Estimated by a model fitted to DFT

[ML-estimated HSE06] monoclinic HfO2, substitutional Mg on the Hf site next to an interstitial K atom: defect-pair binding energy for Mg_Hf(0) + K_i(+1) → Mg_Hf–K_i(+1) = 0.74 eV
[ML-estimated HSE06] 4H-SiC, vacancy left by a missing C atom paired with Pt occupying one C site at nearest-neighbour distance (remark: shallow levels aren't counted): energy of the -1/-2 transition above the valence band top = 2.76 eV